Machine-learning estimates, not calculations

Compound & Functional & Ideal work of separation [J m⁻²] \\
\hline
monoclinic Ni$_3$Sn$_4$(20-1) with a L12 CuAu$_3$(110) overlayer & ML-predicted r2SCAN+rVV10 & 2.18 \\